Surrogate-model predictions

Calculations on beryllium replacing a germanium atom paired with a lithium atom at an interstitial site in germanium with ML-estimated HSE06 yield a binding energy with pair and constituents neutral of 1.4 eV. With ML-predicted HSE06, we obtain for a pair made of a tin atom occupying an indium lattice site and a vanadium interstitial defect in InGaZnO4 (P2/m) (long-range-ordered alloy) (remark: shallow levels aren't counted) a (+3/+4) transition level above the valence band of 1.45 eV. Calculations on the Fe_Hf–V_Hf complex in the -4 charge state in HfO2 (Pca21) (polar orthorhombic) with ML-r2SCAN yield a migration barrier of 2.44 eV. With estimated HSE06, we obtain for silicon substituting for arsenic next to interstitial nickel in zinc-blende GaAs a binding energy with the Fermi level at the valence band's top of 0.86 eV. With surrogate HSE06, we obtain for Al substituting for Si in the first coordination shell of a single Au atom replacing Si in 3C-SiC a binding energy (positive if they attract) (Al_Si(-1) + Au_Si(0) → Al_Si–Au_Si(-1)) of 0.08 eV. With ML-estimated HSE06, we obtain for a Si_i interstitial beside a nitrogen interstitial in silicon an association energy for N_i(-1) + Si_i(0) → N_i–Si_i(-1) of 2.8 eV. With ML-predicted HSE06, we obtain for a N_O substitution beside substitutional arsenic on the yttrium sublattice in cubic Y2O3 (Ia-3) a binding energy (Fermi level at the conduction band's bottom) of -0.3 eV. Calculations on vacancy-mediated Hf_Pt (V_Pt partner) in Pt (fcc) with surrogate r2SCAN yield a migration energy of 1.73 eV. With ML-HSE06, we obtain for N on Ge's site next to interstitial Co in SiGe, ordered as zinc blende (the real alloy is random) a neutral binding energy of 1.52 eV. Calculations on the Cl_As-V_B pair in cubic BAs (F-43m) with estimated HSE06 yield a complex binding energy for total charge 0 of 3.12 eV. Calculations on the Ta_Ga substitutional defect directly beside a vacant Ga site in monoclinic Ga2O3 with ML-HSE06 (remark: shallow levels aren't counted) yield a transition level above valence band (0/-1) of 1.51 eV. With ML-HSE06, we obtain for the Ta_Hf-W_Zr pair in Hf0.5Zr0.5O2 in hafnia's polar orthorhombic form, with Hf and Zr in alternate (001) planes a binding energy (positive if they attract) (Ta_Hf(-1) + W_Zr(-3) → Ta_Hf–W_Zr(-4)) of 0.32 eV. With ML-HSE06, we obtain for Si on the Ga sublattice directly beside the In-on-Ga substitution in zinc-blende GaP a binding energy (positive if they attract) (In_Ga(0) + Si_Ga(+1) → In_Ga–Si_Ga(+1)) of 0.05 eV. With estimated HSE06, we obtain for a nearest-neighbor pair of a copper interstitial and a niobium atom occupying a silicon site in zircon, ZrSiO4 (remark: shallow levels aren't counted) a E(+2/+1) − E_VBM of 4.13 eV. With ML-predicted HSE06, we obtain for the As_O-Ni_i pair in rhombohedral LaAlO3 a fixed-charge binding energy (q = +7) of -1.04 eV. With ML-predicted HSE06, we obtain for interstitial Be in the first coordination shell of substitutional C on the Al site in sapphire (Al2O3) a stabilization energy of the pair in C_Al(-1) + Be_i(0) → C_Al–Be_i(-1) of 4.95 eV. Calculations on a complex of Y substituting for Al and a Co_i interstitial in wurtzite AlN with ML-estimated HSE06 yield a complex binding energy for total charge -1 of 0.61 eV. Calculations on the B_Si-Hf_Si complex in quartz (SiO2) (P3221) with estimated HSE06 yield a binding energy evaluated at the valence band's top of 0.59 eV. With estimated r2SCAN, we obtain for mobile interstitial S, q = 0 in La2O3 (hexagonal) a migration barrier of 0.88 eV. With ML-predicted r2SCAN, we obtain for C_O bound to a nearest-neighbour O vacancy with charge +2 in MgO (rock-salt) a migration barrier of 2.5 eV. With ML-predicted HSE06, we obtain for C on the O sublattice as a nearest neighbour of C occupying one In site in bixbyite In2O3 a pair binding energy (C_In(+1) + C_O(+2) → C_In–C_O(+3)) of 2.87 eV. With ML-predicted HSE06, we obtain for Li on Ge's site next to Se on O's site in rutile GeO2 (P42/mnm) a binding energy, neutral complex from neutral partners of 3.63 eV. Calculations on Si migration by the vacancy mechanism in GaSb (F-43m) (zinc-blende, on Ga's site, paired with a vacancy of Ga, charge -2) with ML-estimated r2SCAN yield a long-range migration barrier of 1.86 eV. Calculations on Ca substituting for Mo next to Sc substituting for Mo in bulk 2H-MoS2 with ML-predicted HSE06 yield a binding energy (positive if they attract) (Ca_Mo(0) + Sc_Mo(-1) → Ca_Mo–Sc_Mo(-1)) of 0.79 eV.